ML-r²SCAN gives glassy Hf0.88Si0.12O1.85N0.1 (remark: a learned potential made the glass) a static relative permittivity of 17.4.

ML-r²SCAN+rVV10 with HSE06 band edges predicts that Sr3SiO5(110) [P4/ncc] covered by Co2FeAl(100) [Fm-3m] (remark: this method failed a lab check) has an E_c − E_F at the interface of 2.82 eV.

ML-r²SCAN+rVV10 with HSE06 band edges gives the ScPtSb(110) [F-43m]/ZrS3(001) [P21/m] interface a VBO (film relative to the substrate) of 1.80 eV.

an ML model of the study of a defect (r²SCAN, against HSE06's band edges) gives interstitial Li in Lu2O2(O2) (space group C2/m) (remark: further charges may be stable) an E_f(defect) at E_F = (E_V + E_C)/2 for the most favorable chemical potentials of 1.29 eV.

ML-RPBE predicts that a (110)-oriented Cu2Pt surface (space group I4/mmm) has a RPBE ΔE_ads(*H) of -0.31 eV.

ML-r²SCAN+rVV10 gives glassy Si0.84Al0.16O1.35N0.38 (remark: a learned potential made the glass) a Young's modulus of 110 GPa.

ML-r²SCAN gives ScYO2Se (space group P3m1) a heat of formation of -3.30 eV atom⁻¹.

ML-r²SCAN gives Al2Au6Ge (space group C2/m) a K_0 of 119 GPa.

ML-HSE06+SOC predicts that the GaAs0.5Sb0.5/In0.4375Ga0.5625As interface grown on InP(110) (remark: this method failed a lab check) has a CBO (second layer relative to the first layer) of -0.47 eV.

ML-r²SCAN with HSE06's shift gives amorphous In58W17Mg16Sn9 oxide (remark: a learned potential made the glass; this method failed a lab check) a predicted optical band gap E_g from the Tauc plot of 3.35 eV.

ML-HSE06 predicts that Mn3PbBa3O10 (space group Cmc21) has a predicted band gap of 2.84 eV.

an ML model of a dielectric-dependent hybrid+SOC predicts that the AgTa0.75Nb0.25O3/KNbO3 interface grown on LaGaO3(001) (remark: this method failed a lab check) has a VBO (first layer relative to the second layer) of 0.71 eV.

ML-r²SCAN gives Rh7Pt7AgZn8Ba3 (space group Amm2) a K_0 of 122 GPa.

ML-r²SCAN gives a neutral O vacancy in Ag2As2O7 (space group Pccn) (O-rich) an E_form of 1.06 eV.

ML-r²SCAN gives a neutral Ga vacancy in Ti2GaTe (space group Cmcm) (Ga-rich) an E_form of 2.78 eV.

ML-r²SCAN+rVV10 predicts that the (110) surface of Ru2TaRh (space group Fm-3m) has a surface energy σ of 2.92 J/m2.